ML-r²SCAN gives non-crystalline Si0.88Sc0.12O1.363N0.385 (remark: a learned potential made the glass) an energy of formation per atom of -2.51 eV per atom.

ML-r²SCAN predicts that non-crystalline Al0.53Ta0.24Si0.23O1.067N0.525 (remark: a learned potential made the glass) has an energy of formation per atom of -2.34 eV per atom.

ML-r²SCAN gives non-crystalline 27.3Al2O3·50.3TiO2·12.6Ta2O5·9.8SiO2 (remark: a learned potential made the glass) an energy of formation per atom of -2.99 eV per atom.

ML-r²SCAN gives non-crystalline Si0.8Sr0.11Sc0.09O1.607N0.159 (remark: a learned potential made the glass) an energy of formation per atom of -2.83 eV per atom.

ML-r²SCAN+D3 predicts that non-crystalline Ga22Ge43Si4Se31 (remark: a learned potential made the glass) has an energy of formation per atom of -0.23 eV per atom.

ML-r²SCAN gives non-crystalline 73.1SiO2·19.8Al2O3·7.2TiO2 (remark: a learned potential made the glass) an energy of formation per atom of -2.98 eV per atom.

ML-r²SCAN+D3 predicts that non-crystalline Si8As11Te81 (remark: a learned potential made the glass) has an energy of formation per atom of 0.10 eV per atom.

ML-r²SCAN gives non-crystalline 63.8SiO2·29.8TiO2·6.4Y2O3 (remark: a learned potential made the glass) an energy of formation per atom of -3.06 eV per atom.

ML-r²SCAN predicts that non-crystalline 83.7SiO2·12.8Al2O3·3.5Ta2O5 (remark: a learned potential made the glass) has an energy of formation per atom of -2.94 eV per atom.

ML-r²SCAN gives non-crystalline 56.2Ga2O3·43.8MgO (remark: a learned potential made the glass) an energy of formation per atom of -2.38 eV per atom.

ML-r²SCAN gives non-crystalline 63.1Al2O3·17.1La2O3·12.6SiO2·7.2TiO2 (remark: a learned potential made the glass) an energy of formation per atom of -3.26 eV per atom.

ML-r²SCAN+D3 gives non-crystalline Ge5Se87S8 (remark: a learned potential made the glass) an energy of formation per atom of 0.05 eV per atom.

ML-r²SCAN predicts that non-crystalline Si0.7Y0.25Al0.05O0.944N0.604 (remark: a learned potential made the glass) has an energy of formation per atom of -2.36 eV per atom.

ML-r²SCAN gives non-crystalline (SiO2)0.87(Ta2O5)0.079(Y2O3)0.051 (remark: a learned potential made the glass) an energy of formation per atom of -2.99 eV per atom.

ML-r²SCAN+D3 gives amorphous As38Ga18Se32Te12 (remark: a learned potential made the glass) an energy of formation per atom of -0.17 eV per atom.

ML-r²SCAN predicts that non-crystalline 60.5SiO2·31.4TiO2·8.1La2O3 (remark: a learned potential made the glass) has an energy of formation per atom of -3.08 eV per atom.

ML-r²SCAN+D3 predicts that amorphous Ge19As18S63 (remark: a learned potential made the glass) has an energy of formation per atom of -0.19 eV per atom.

ML-r²SCAN predicts that non-crystalline (SiO2)0.86(TiO2)0.14 (remark: a learned potential made the glass) has an energy of formation per atom of -2.94 eV per atom.

ML-r²SCAN predicts that a-Mg0.73Si0.27OxNy (N/(N+O) = 0.05) (remark: a learned potential made the glass) has an energy of formation per atom of -2.79 eV per atom.

ML-r²SCAN+D3 gives non-crystalline Ge56Te44 (remark: a learned potential made the glass) an energy of formation per atom of 0.06 eV per atom.

ML-r²SCAN+D3 gives non-crystalline Si15As16Sb16Te41S12 (remark: a learned potential made the glass) an energy of formation per atom of -0.06 eV per atom.

ML-r²SCAN gives non-crystalline Si0.55Al0.45O1.226N0.366 (remark: a learned potential made the glass) an energy of formation per atom of -2.50 eV per atom.

ML-r²SCAN predicts that non-crystalline Si0.83Ta0.1Sc0.07O1.008N0.672 (remark: a learned potential made the glass) has an energy of formation per atom of -2.11 eV per atom.

ML-r²SCAN gives non-crystalline 61.9Al2O3·28.6Y2O3·9.5TiO2 (remark: a learned potential made the glass) an energy of formation per atom of -3.34 eV per atom.

ML-r²SCAN+D3 predicts that non-crystalline As66Se34 (remark: a learned potential made the glass) has an energy of formation per atom of 0.05 eV per atom.

ML-r²SCAN+D3 gives amorphous As18Ge14Si10S58 (remark: a learned potential made the glass) an energy of formation per atom of -0.30 eV per atom.

ML-r²SCAN gives non-crystalline Si0.96Y0.04O1.566N0.276 (remark: a learned potential made the glass) an energy of formation per atom of -2.60 eV per atom.

ML-r²SCAN+D3 predicts that non-crystalline Ge33Si21Se46 (remark: a learned potential made the glass) has an energy of formation per atom of -0.12 eV per atom.

ML-r²SCAN gives amorphous Si55Mg23V16Ti6 oxide (remark: a learned potential made the glass) an energy of formation per atom of -2.87 eV per atom.

ML-r²SCAN+D3 gives non-crystalline Sn5Si16Te47Se32 (remark: a learned potential made the glass) an energy of formation per atom of -0.11 eV per atom.

ML-r²SCAN+D3 gives non-crystalline As15Sb25Se31S29 (remark: a learned potential made the glass) an energy of formation per atom of -0.13 eV per atom.

ML-r²SCAN+D3 gives non-crystalline Ge8As26Se32S34 (remark: a learned potential made the glass) an energy of formation per atom of -0.08 eV per atom.